# ML estimates (not calculations)

Calculations on MgCoF6 in P-31m with ML-r²SCAN+U (remark: without LO-TO splitting) yield a highest zone-center phonon frequency of 648 cm-1.
Calculations on YB in Cmcm with ML-r²SCAN+rVV10 (remark: without LO-TO splitting) yield a highest zone-center phonon frequency of 936 cm-1.
Calculations on CaSrZnSbP in Cmc2_1 with ML-r²SCAN+rVV10 (remark: without LO-TO splitting) yield a highest zone-center phonon frequency of 310 cm-1.
With ML-r²SCAN+rVV10, we obtain for Nd3AsSe3 in I4_132 (remark: without LO-TO splitting) a highest zone-center phonon frequency of 200 cm-1.
With ML-r²SCAN+U, we obtain for Ra2FeSi2O8 in P4bm (remark: without LO-TO splitting) a highest zone-center phonon frequency of 1046 cm-1.
With ML-r²SCAN, we obtain for IrAs3O9 in C2 (remark: without LO-TO splitting) a highest zone-center phonon frequency of 938 cm-1.
With ML-r²SCAN, we obtain for Rb8InAg7Pd7Se16 in P21/m (remark: without LO-TO splitting) a highest zone-center phonon frequency of 259 cm-1.
With ML-r²SCAN, we obtain for BaGe3O6 in Cmmm (remark: without LO-TO splitting) a highest zone-center phonon frequency of 810 cm-1.
Calculations on KNdCS4 in P21 with ML-r²SCAN+rVV10 (remark: without LO-TO splitting) yield a highest zone-center phonon frequency of 972 cm-1.
Calculations on RbTaWO6 in P4mm with ML-r²SCAN (remark: without LO-TO splitting) yield a highest zone-center phonon frequency of 981 cm-1.
Calculations on SrAgSbO5 in C2/c with ML-r²SCAN+U (remark: without LO-TO splitting) yield a highest zone-center phonon frequency of 715 cm-1.
With ML-r²SCAN, we obtain for InGeF3 in Cm (remark: without LO-TO splitting) a highest zone-center phonon frequency of 501 cm-1.
With ML-r²SCAN+rVV10, we obtain for CaC2S2O6F6 in R-3 (remark: without LO-TO splitting) a highest zone-center phonon frequency of 1270 cm-1.
Calculations on BeSiB2As4 in I-4 with ML-r²SCAN (remark: without LO-TO splitting) yield a highest zone-center phonon frequency of 665 cm-1.
Calculations on SrPt(SO4)2 in C2/m with ML-r²SCAN (remark: without LO-TO splitting) yield a highest zone-center phonon frequency of 1284 cm-1.
Calculations on Nb2VO5 in P1 with ML-HSE (remark: without LO-TO splitting) yield a highest zone-center phonon frequency of 746 cm-1.
Calculations on BaTiAg2P12Se13 in C2 with ML-r²SCAN+rVV10 (remark: without LO-TO splitting) yield a highest zone-center phonon frequency of 476 cm-1.
With ML-r²SCAN, we obtain for KBiW2O8 in C2/m (remark: without LO-TO splitting) a highest zone-center phonon frequency of 942 cm-1.
With ML-r²SCANh, we obtain for SrGaGeBiSe6 in P-1 (remark: without LO-TO splitting) a highest zone-center phonon frequency of 305 cm-1.
Calculations on MgZnGe2P4 in I-4 with ML-r²SCANh (remark: without LO-TO splitting) yield a highest zone-center phonon frequency of 408 cm-1.
With ML-r²SCAN, we obtain for BaAc2S4 in I-42d (remark: without LO-TO splitting) a highest zone-center phonon frequency of 257 cm-1.
With ML-r²SCANh, we obtain for InRe3N5 in Cmm2 (remark: without LO-TO splitting) a highest zone-center phonon frequency of 869 cm-1.
With ML-r²SCAN+rVV10, we obtain for TlSF5 in Pnma (remark: without LO-TO splitting) a highest zone-center phonon frequency of 790 cm-1.
Calculations on Gd2ZnRhO6 in P2_1/c with ML-r²SCAN (remark: without LO-TO splitting) yield a highest zone-center phonon frequency of 638 cm-1.
Calculations on Am2Al8CuAg6O17 in P4mm with ML-r²SCAN (remark: without LO-TO splitting) yield a highest zone-center phonon frequency of 836 cm-1.
Calculations on Mg3PdPt in P4/n with ML-r²SCAN (remark: without LO-TO splitting) yield a highest zone-center phonon frequency of 302 cm-1.
Calculations on Y4Al5AgGe2P2 in Pc with ML-r²SCAN (remark: without LO-TO splitting) yield a highest zone-center phonon frequency of 362 cm-1.
Calculations on Sr4CuMn2O9 in P1 with ML-r²SCAN+U (remark: without LO-TO splitting) yield a highest zone-center phonon frequency of 686 cm-1.
Calculations on SrTeSe3 in Pnma with ML-r²SCAN+rVV10 (remark: without LO-TO splitting) yield a highest zone-center phonon frequency of 225 cm-1.
Calculations on TiZn4Fe11SnO24 in Fdd2 with ML-HSE06+D3 (remark: without LO-TO splitting) yield a highest zone-center phonon frequency of 723 cm-1.
With ML-r²SCAN+rVV10, we obtain for NaCuHgGeTe4 in P-1 (remark: without LO-TO splitting) a highest zone-center phonon frequency of 244 cm-1.
With ML-r²SCAN, we obtain for Sr4Ti3ZrO12 in P4/m (remark: without LO-TO splitting) a highest zone-center phonon frequency of 833 cm-1.